Surrogate-model predictions

YNi₂(111) [Fd3̄m] with a Pb(100) [Fm3̄m] overlayer | surrogate r2SCAN+rVV10 | work of separation (WoS) 2.34 J m-2
BP(100) [F4̄3m] with a CdZnTe₂(001) [P4̄m2] [zincblende (100)] overlayer | surrogate r2SCAN+rVV10 | work of separation (WoS) 1.49 J m-2